Estimates, from a fitted model

# ML-estimated thermal conductivity κ [W/(m K)]; ML-estimated enthalpy of formation [eV/atom]; ML-estimated Young's modulus [GPa]; ML-estimated bulk modulus B [GPa]
Al2Li5SrRbTe7 = 0.76 -1.1 32.7 23.7
GdAsAu = 1.92 -1.0 108 91
Na4RbSnAs3 = 0.94 -0.54 34.1 24.7
In8Te = 20.3 -0.12 30.6 39.3
Al0.42B0.58N = 40.0 -1.4 459 260
Cu0.1Ag0.9I = 0.238 -0.32 18.4 25.0
CaCS3 = 1.62 -1.0 40.7 36.5
Ag2BaSiSe4 = 0.469 -0.9 41.1 42.3
W2LuRbO8 = 2.71 -2.7 98 108
CrTe3Si0.2Ge0.8 = 1.31 -0.28 44.7 35.0
Tl4Ca2SiO10 = 1.86 -1.8 101 122
HgCa2Te3 = 0.65 -1.2 41.8 36.6
LiY0.87Lu0.13F4 = 4.75 -4.1 92 82
Cd0.8Mg0.2SiP2 = 7.9 -0.34 103 85
HGdW2O8 = 2.86 -2.5 101 111
Sm2Se2O = 1.85 -2.8 92 82